Machine-learning estimates, not calculations

compound; case; method; energy gain upon Ga_Si(-1) + In_C(0) → Ga_Si–In_C(-1) [eV]
4H-SiC; 1NN complex of In at a site normally held by C with the Ga-on-Si substitution; ML-HSE06; 0.23